Estimated by a model fitted to DFT

| Crystal | Method | Remark | Result |
|---|---|---|---|
| P63/mmc Re(0001) on I-42d AgAlTe2(101) | estimated r²SCAN+rVV10 | this method failed a lab check: work of separation | separation work 2.14 J m-2 |
| TaN(100) [Fm-3m]/KPrTe2(10-14) [R-3m] | estimated r²SCAN+rVV10 | this method failed a lab check: work of separation | separation work 0.93 J m-2 |
| V2C(110) [Pbcn]/LaCuOSe(100) [P4/nmm] | estimated r²SCAN+rVV10 | this method failed a lab check: work of separation | separation work 2.42 J m-2 |
| Co(0001)/LiGaO2(100) interface | estimated r²SCAN+rVV10 | this method failed a lab check: a work of adhesion's change between two substrates | ideal work of separation (W_sep) 1.81 J m-2 |
| LaPb3(110) [Pm-3m]/SrCN2(01-12) [R-3m] | estimated r²SCAN+rVV10 | this method failed a lab check: work of separation | separation work 0.72 J m-2 |
| ZrRh3(100) [Pm-3m]/TiH2(101) [I4/mmm] | estimated r²SCAN+rVV10 | - | separation work 3.9 J m-2 |
| TmAu(111) [Pm-3m]/NbSe2(0001) [P6_3/mmc] | estimated r²SCAN+rVV10 | - | separation work 2.02 J m-2 |
| SrSn2As2(0001) [R-3m]/Pd2B(110) [Pnnm] | estimated r²SCAN+rVV10 | - | separation work 1.38 J m-2 |